Estimates, from a fitted model

compound | ML-estimated lattice constant a [angstroms]
SnW (P4/nmm) | 4.024
Cs$_3$N$_6$O$_{12}$Rh (Fm$\bar{3}$m) | 9.95
ErOSbTa (P4/nmm) | 3.920
C$_2$KLiPt (P$\bar{3}$m1) | 4.589
Gd4Ge2Te3O7 (I41/amd) | 6.92
Zr$_{0.54}$Ti$_{0.46}$Al$_3$ (I4/mmm) | 3.976
FeGe$_2$Pd$_4$Y$_2$ (I4/mmm) | 7.40
Zr$_{0.32}$Cd$_{0.68}$O$_2$ (P4$_2$/nmc) | 4.960